- Zr₂HfN [P6₃/mmc]: ML-r²SCAN, quasi-harmonic to first order average linear CTE at 300 K (r2SCAN) 6.5 ppm/K
- CeP₂O₆F₂ [C2/m]: ML-r²SCAN+rVV10 electron band mass 33 m₀
- TiTaTe₄ in bilayer form: ML-r²SCAN+rVV10 (remark: this method failed a lab check) interfacial work of separation 0.362 J/m²
- Ir4RuGe [F-43m]: ML-r2SCAN ΔE_f 0.09 eV atom⁻¹
- Pb₂BiAgAl₄O₁₀ [P3̄1m]: ML-HSE06 electronic dielectric constant 3.82
- Bi₆HfO₁₆P₂ [C2]: ML-r2SCAN estimated bandgap energy 3.39 eV
- RbSmGeSe4 [P212121]: ML-r²SCAN+rVV10 modulus of elasticity in shear 13.6 GPa
- non-crystalline SiO₂–La₂O₃–Al₂O₃ (85.1 mol% SiO₂, 12.6 mol% La₂O₃, 2.3 mol% Al₂O₃): ML-HSE06 (remark: a learned potential made the glass) estimated bandgap with tail states 5.81 eV
- ZnCdTe (Zn fraction 0.0625)/ZnCdTe (Zn fraction 0.8125) interface, (001) orientation, at the in-plane lattice constant of In₀.₇₅Al₀.₂₅As: ML-HSE06 + SOC (remark: this method failed a lab check) ΔE_c (second layer relative to the first layer) 0.53 eV
- Ca₃Tc₃In [P6₃/m]: ML-HSE06 estimated bandgap energy 0.00 eV
- W₂CrPdSe₈ (111) [Cmmm]: ML-r2SCAN E_surf 0.37 J/m²
- amorphous Co43Mg35Al22 oxide: ML-r²SCAN+rVV10 (remark: a learned potential made the glass) modulus of elasticity 116 GPa
- HoRhGa [Pnma]: ML-r2SCAN plasma frequency 3.81 eV
- CuAc₂S (101) [Cmcm]: ML-r²SCAN+rVV10 vacuum work function 2.56 eV
- ThSe₂ in bilayer form: ML-r²SCAN+rVV10 (remark: this method failed a lab check) interfacial work of separation 0.309 J/m²
- amorphous As49Ge5Se32S14: ML-r²SCAN with HSE06's shift (remark: a learned potential made the glass; this method failed a lab check) estimated optical gap E_opt from Tauc extrapolation 1.46 eV
- Zr₄N₃ [I4/mmm]: ML-r²SCAN+rVV10 estimated bandgap energy 0.00 eV
- FeNi (100)/Ba₂NF (101̄4): ML-r²SCAN+rVV10 (remark: this method failed a lab check) separation work 1.71 J/m²
- InGaAs (In fraction 0.9375)/AlAsP (P fraction 0.8125) interface, (110) orientation, at the in-plane lattice constant of In₀.₃₁₂₅Ga₀.₆₈₇₅Sb: ML-HSE06 + SOC (remark: this method failed a lab check) ΔE_v (first layer relative to the second layer) 0.30 eV
- NaDy2CuCSF3 [P4/nmm]: ML-r²SCAN+rVV10 (remark: 4f levels left out) estimated bandgap energy 0.00 eV
- AlLa₂O₄ [Imma], neutral missing O atom (VO), O-rich: ML-r2SCAN defect formation enthalpy ΔH_f 6.33 eV
- Pt₂₇Pd₆Ag₈Al₂ [P4/mmm]: ML-r2SCAN estimated bandgap energy 0.00 eV
- VNb₄P₃O₂₀ [R3̄]: ML-HSE06 estimated bandgap energy 3.18 eV
- SnNi₂Ho₆ [Immm]: ML-r2SCAN plasma frequency 1.69 eV